Learned estimates of DFT results for known or invented materials (not calculations)

SrV$_7$O$_9$ (No. 123); ML-r2SCAN+U; longitudinal sound velocity v$_L$ 7.78 km/s
FrRbGa2H6 (P-1); ML-r2SCAN+SOC; magnitude of the valence-band spin splitting 0.00 meV
SnCu$_4$Mg$_8$ (No. 139); ML-DFT (r2SCAN); elastic constant C$_{33}$ 112 GPa
Ba$_2$LaGaSe$_5$ (No. 36); ML-hybrid DFT (HSE06); predicted band gap with SOC 1.67 eV
CsLa4Ge5 (Imma); ML-DFT (PBEsol); Young modulus 61 GPa
Rb$_2$SbCl$_5$ (No. 107); ML-r2SCAN+SOC; magnitude of the valence-band spin splitting 0.49 meV
RbRhF6 (R-3); ML-DFT (r2SCAN); electron effective mass along the c axis 29 m₀
Fe$_{13}$Ru$_7$O$_{30}$ (No. 1); ML-r2SCAN+U shifted to the HSE06 gap; predicted absorption edge offset above E$_g$ 0.100 eV
BaCoTaO5 (C2/c); ML-r2SCAN+U; d(log moment)/d(log volume) 0.03
Ti25W5N29 (P4/m); ML-DFT (r2SCAN); ZPE 69.5 meV/atom
Fr$_2$Rb$_2$HgF$_6$ (No. 166); ML-r2SCAN+SOC; magnitude of the valence-band spin splitting 0.00 meV
LiLa4Tl3 (Im-3m); ML-DFT (r2SCAN); total solar absorptance of an opaque surface 40.7 %
Sb4(P2Se6)3 (P21/c); ML-r2SCAN+rVV10; m$_{dh}$* 2.95 m₀
Cs$_3$Ag$_3$Pb$_2$ (No. 166); ML-r2SCAN+rVV10; conduction-band effective mass parallel to the ab plane 0.35 m₀
Ba$_2$CaGeSe$_4$ (No. 10); ML-r2SCAN+rVV10 shifted to the HSE06 gap; limiting efficiency of a 0.5-micrometre-thick solar cell based on the direct absorption spectrum 7.3 %
LaAuNbIn (No. 216); ML-DFT (r2SCAN); total solar absorptance of an opaque surface 42.0 %